Estimates for ideal, clean interfaces

| compound | theory | remark | ideal work of separation [J/m2] |
|---|---|---|---|
| monoclinic Cu2SnS3(010) on top of cubic Ge(110) | surrogate r2SCAN+rVV10 | - | 1.81 |
| NiAl(110)/TiSi(110) | surrogate r2SCAN+rVV10 | this method has passed no lab check, and failed one on pairs that react | 2.71 |
| cubic YPd3(111) on top of cubic BaSnO3(100) | surrogate r2SCAN+rVV10 | this method failed a lab check: work of separation | 2.14 |
| cubic ZrMo2(110) on top of orthorhombic LaFeO3(100) | surrogate r2SCAN+rVV10 | this method failed a lab check: work of separation | 2.79 |